Estimated by a model fitted to DFT

monoclinic HfO2 (space group P21/c), Al replacing a Hf atom paired with a P_O substitution
functional: surrogate HSE06
fixed-charge binding energy for Al_Hf(-1) + P_O(+5) → Al_Hf–P_O(+4): 3.69 eV

4H-SiC, Lu_Si-F_i pair
functional: ML-predicted HSE06
binding energy of the neutral pair: 2.67 eV